{"compound": "amorphous Sb30Ge7S3Se60", "method": "ML-r²SCAN+rVV10", "remark": "a learned potential made the glass", "density [g/cm³]": 4.9}
{"compound": "amorphous Fe68P14Hf18", "method": "ML-r2SCAN", "remark": "a learned potential made the glass; the modulus is about 15% above a fully relaxed glass's", "Young's modulus [GPa]": 138}
{"compound": "amorphous Zr50Hf37Ta13 oxide", "method": "ML-r²SCAN+rVV10", "remark": "a learned potential made the glass", "formation energy [eV/atom]": -3.6}
{"compound": "CaMg2N2", "space_group": "P-3m1", "system": "Ca and Mg on each other's sites, charge: 0", "method": "ML-r2SCAN", "energy to exchange two nearby atoms [eV]": 2.1}
{"compound": "Im-3 IrAs3(110) on Fm-3m ZrS2(110)", "method": "ML-r²SCAN+rVV10 with HSE06 band edges", "valence offset (film less substrate) [eV]": 1.6}
{"compound": "ZrNi2Si2/GaN(10-10) metal-semiconductor junction", "method": "ML-r2SCAN", "interface energy [J/m²]": 1.4}
{"compound": "Au(111)/Nb2O5(111) interface", "method": "ML-r²SCAN+rVV10", "remark": "this method failed a lab check", "work of separation [J/m²]": 0.5}
{"compound": "AgRbCdGeSe4", "space_group": "I-4", "system": "I on Se's site", "method": "ML-r²SCAN+rVV10 with HSE06 band edges", "remark": "further charges may be stable", "transition level above valence band (0/-1) [eV]": 1.3}
{"compound": "In0.125Ga0.875P/GaAs0.5625P0.4375, strained to In0.0625Al0.9375P (001)", "method": "ML-HSE06+SOC", "remark": "this method failed a lab check", "hole barrier from the first layer into the second [eV]": -0.4}
{"compound": "Ti3AlC2 on F-terminated diamond(111)", "method": "ML-r2SCAN", "interface energy [J/m²]": -5.7}
{"compound": "CrDySe3", "space_group": "Pnma, no. 62", "system": "dysprosium diffusing interstitially, ion charge: 1, path: the easiest", "method": "ML-r²SCAN+rVV10 on a learned potential's paths", "migration barrier [eV]": 1.2}
{"compound": "Tl(10-10)/PtSe2 monolayer contact", "method": "ML-r²SCAN+rVV10 with HSE06 band edges", "remark": "this method failed a lab check", "electron barrier [eV]": 0.6}
{"compound": "Gd on 4H-SiC(000-1)", "method": "ML-r2SCAN", "interface energy [J/m²]": 0.7}
{"compound": "WSn3", "space_group": "I4/mmm", "method": "ML-r2SCAN", "plasma frequency [eV]": 3.1}
{"compound": "Li5Sr2Si5", "space_group": "P-6m2", "method": "ML-r²SCAN+rVV10", "formation energy [eV per atom]": -0.4}
{"compound": "In0.1875Ga0.8125Sb/In0.25Al0.375Ga0.375As0.25Sb0.75, strained to InP (001)", "method": "ML-HSE06+SOC", "remark": "this method failed a lab check", "electron barrier from the first layer into the second [eV]": 0.1}
{"compound": "AuBa2NRu", "space_group": "P4/mmm, no. 123", "system": "neutral nitrogen monovacancy, μ_N at the N-rich limit", "method": "ML-r2SCAN", "formation energy [eV]": 3.3}
{"compound": "Hf2PdTe4", "space_group": "P-3m1, no. 164", "method": "ML-r2SCAN", "bulk modulus [GPa]": 36}
{"compound": "Na2Pd3Tl", "space_group": "R-3m", "system": "(11-26) surface", "method": "ML-PBEsol", "surface energy [J/m²]": 0.9}
{"compound": "C12H9BrN4O", "space_group": "P-1, no. 2", "method": "ML-r²SCAN+rVV10", "predicted band gap [eV]": 2.7}
{"compound": "O3Tl2", "space_group": "P-3m1, no. 164", "method": "ML-r2SCAN", "electronic permittivity": 9}
{"compound": "amorphous silicon tantalum yttrium aluminum oxide (Si0.35Ta0.35Y0.15Al0.15O2.025)", "method": "an ML model of a learned potential", "density [g/cm³]": 4.7}
{"compound": "InAs/In0.375Ga0.625As0.3125Sb0.6875, strained to GaSb (110)", "method": "ML-HSE06+SOC", "remark": "this method failed a lab check", "electron barrier from the first layer into the second [eV]": 0.5}
{"compound": "AsF6Rb", "space_group": "R-3, no. 148", "system": "fluorine monovacancy", "method": "ML-HSE06", "remark": "further charges may be stable", "transition level above valence band (0/-1) [eV]": 5.6}
{"compound": "ScNiGa2 on GaSb(001)", "method": "ML-r²SCAN with HSE06 band edges", "remark": "this method failed a lab check", "electron barrier [eV]": 0.3}
{"compound": "BiMg2O6V", "space_group": "Cmc21, no. 36", "method": "ML-r2SCAN", "remark": "without LO-TO splitting", "highest zone-center phonon [cm⁻¹]": 911}
{"compound": "ErMn2H6", "space_group": "F-43m", "method": "ML-r2SCAN", "electron effective mass [electron masses]": 1.4}
{"compound": "R-3m LiPb(11-20) on R-3m Bi2Te3(0001)", "method": "ML-r²SCAN+rVV10", "remark": "this method failed a lab check", "work of separation [J/m²]": 0.5}
{"compound": "Se2Sn2W", "space_group": "P63/mmc, no. 194", "method": "ML-r²SCAN+D4", "bulk modulus [GPa]": 52}
{"compound": "BaSnO3(100) (Pm-3m) covered by MoB2(10-14) (R-3m)", "method": "ML-r²SCAN+rVV10", "remark": "this method failed a lab check", "work of separation [J/m²]": 2.3}
{"compound": "(101) AlCsF8KSc surface", "space_group": "Pmn21, no. 31", "system": "from the bulk band edges", "method": "ML-r2SCAN", "ionization energy [eV]": 8.3}
{"compound": "K4LiSe3Cl3O7", "space_group": "P21/m", "method": "ML-r2SCAN", "shear modulus [GPa]": 11}